This document contains no calculations or measurements, only machine-learned estimates of what each named method would give. Some random noise has been added.

In the case of an interstitial Ni atom immediately neighbouring a single B atom replacing Al in AlAs, the defect binding energy (pair and separate parts all uncharged, positive means bound) from surrogate HSE06 is about 0.6 eV.
The surrogate HSE06 prediction for the binding energy (separated minus paired, all defects neutral) of a defect pair in monolayer MoSe2 with an extra Cr atom on the monolayer next to La occupying one Mo site is 1.12 eV.
Applied to ZrSiO4 containing Pt occupying one Zr site and the Ru-on-Zr substitution as nearest neighbours, surrogate HSE06 gives the pairing energy (isolated neutral defects minus neutral pair, positive if bound) as 1.1 eV.
For the nearest-neighbour configuration of an extra O atom on the monolayer and Ni at a site normally held by Te in monolayer MoTe2, surrogate HSE06 gives the defect-pair binding energy (all species neutral, positive for attraction) as 2.3 eV.
If surrogate HSE06 is used for one Ni atom in place of a host Zn atom adjacent to the S_O substitutional defect in ZnO (P63mc) (remark: all defects neutral), the resulting pairwise binding energy is 0.4 eV.
We consider one Ba atom in place of a host Zn atom and a single Zn vacancy in adjacent positions in the ZnS (F-43m) lattice, for which the surrogate HSE06 pair binding strength (energy by which the neutral pair lies below its separate neutral constituents) is 1.3 eV.
Surrogate HSE06 predicts the defect-pair binding energy for Be occupying one Cu site and the V_O defect on neighbouring sites in Cu2O (remark: all defects neutral) to be -0.6 eV.
For reference, the surrogate HSE06 pairing energy (isolated neutral defects minus neutral pair, positive if bound) for the Cl_i defect and the Se_S substitutional defect side by side in zinc-blende ZnS is 0.4 eV.
Question: For the Zr-on-Ti substitution paired with a vacancy left by a missing Sr atom at nearest-neighbour distance in tetragonal SrTiO3, what is the binding energy (cost of moving the two defects far apart, all species neutral) in surrogate HSE06? Answer: -0.1 eV.
When a pair of adjacent defects in zircon, ZrSiO4 comprising a single Si vacancy and substitutional vanadium on the Zr site is treated with surrogate HSE06, the neutral complex binding energy is 5.7 eV.
What does surrogate HSE06 give for the association energy (energy released on pairing, with all species neutral) of the 1NN complex of a single Mg atom replacing Ga with the Bi_Ga substitutional defect in GaAs? 2.1 eV.
The surrogate HSE06 data give the defect-pair binding energy (all species neutral, positive for attraction) for the Li-on-Ga substitution next to a single W interstitial in zinc-blende GaP as about 3.2 eV.
The entry for the P-on-N substitution as a nearest neighbour of one Sb atom in place of a host N atom in GaN (remark: all defects neutral) records the surrogate HSE06 pairwise binding energy as about 0.3 eV.
We consider a vacant N site as a nearest neighbour of Y at a site normally held by N in Si2N2O (Cmc21), for which the surrogate HSE06 defect-pair binding energy (all species neutral, positive for attraction) is 2.0 eV.
In surrogate HSE06, the pair binding energy (energy of the isolated neutral defects minus that of the neutral pair) associated with F substituting for C next to Ca at a site normally held by Si in SiC (P63mc) is 5.2 eV.
[surrogate HSE06] The pair binding strength (energy by which the neutral pair lies below its separate neutral constituents) for the 1NN complex of the Ti_Ga substitutional defect with the Sb_Ga substitutional defect in wurtzite GaN is about 0.5 eV.
